Machine-learning estimates, not calculations

Calculations on the O_As-Li_i complex in zinc-blende GaAs with surrogate HSE06 yield a binding energy evaluated at mid-gap of 0.29 eV.
Calculations on interstitial F adjacent to Mo on the Zr sublattice in monoclinic ZrO2 with surrogate HSE06 yield a charge-conserving binding energy for Mo_Zr(+2) + F_i(0) → Mo_Zr–F_i(+2) of -0.04 eV.